1. stack of two Ag2BrF(H2O) monolayers: ML-r²SCAN+rVV10 (remark: this method failed a lab check) reversible work of separation per unit interface area 0.57 J m-2
2. stack of two MgAl2Se4 monolayers: ML-r²SCAN+rVV10 (remark: this method failed a lab check) reversible work of separation per unit interface area 0.23 J m-2
3. stack of two WPd2Se3 monolayers: ML-r²SCAN+rVV10 (remark: this method failed a lab check) reversible work of separation per unit interface area 0.37 J m-2
4. bilayer FeC2S2O6F6: ML-r²SCAN+rVV10 (remark: this method failed a lab check) reversible work of separation per unit interface area 0.16 J m-2
5. stack of two HfTe3 monolayers: ML-r²SCAN+rVV10 (remark: this method failed a lab check) reversible work of separation per unit interface area 0.38 J m-2
6. bilayer HfGeS: ML-r²SCAN+rVV10 (remark: this method failed a lab check) reversible work of separation per unit interface area 0.44 J m-2
7. stack of two KRu3H3O3 monolayers: ML-r²SCAN+rVV10 (remark: this method failed a lab check) reversible work of separation per unit interface area 0.47 J m-2
8. stack of two LaHBr2 monolayers: ML-r²SCAN+rVV10 (remark: this method failed a lab check) reversible work of separation per unit interface area 0.21 J m-2
9. bilayer TaTe2: ML-r²SCAN+rVV10 (remark: this method failed a lab check) reversible work of separation per unit interface area 0.41 J m-2
10. stack of two NbTe2I2 monolayers: ML-r²SCAN+rVV10 (remark: this method failed a lab check) reversible work of separation per unit interface area 0.24 J m-2
11. stack of two SnIrTe4 monolayers: ML-r²SCAN+rVV10 (remark: this method failed a lab check) reversible work of separation per unit interface area 0.54 J m-2
12. stack of two CrCl2 monolayers: ML-r²SCAN+rVV10 (remark: this method failed a lab check) reversible work of separation per unit interface area 0.21 J m-2